## Si27.7Sc9.2O51.1N12 glass
an ML model of a learned potential results
mass per unit volume: 2.71 g cm⁻³